Estimates for ideal, clean interfaces

Compound  Theory  Remark  Work of separation [J/m²]
IrGe<sub>4</sub> (10-11) [P3<sub>1</sub>21] on top of MgF<sub>2</sub> (100) [P4<sub>2</sub>/mnm]  estimated r2SCAN+rVV10  this method failed a lab check: work of separation  0.3
InTe (100) [Fm-3m] on top of TiW (100) [Fd-3m] [bcc (100)]  estimated r2SCAN+rVV10  -  2.5
Co<sub>2</sub>FeGa (111) [Fm-3m] on top of HfTe<sub>2</sub> (0001) [P-3m1]  estimated r2SCAN+rVV10  -  1.7
Cu<sub>2</sub>GeTe<sub>3</sub> (101) [Imm2] on top of BaSe<sub>3</sub> (100) [P-42<sub>1</sub>m]  estimated r2SCAN+rVV10  this method failed a lab check: work of separation  0.6